Predictions of a model fitted to DFT for real and hypothetical materials (not first-principles results)

Within ML-r²SCAN+rVV10 with HSE06 band edges, a S$_\text{I}$ center in ReI$_3$ (rhenium iodide) in P2$_1$/m (remark: further charges may be stable) is found to have a (1+/0) CTL above the VBM of 0.12 eV.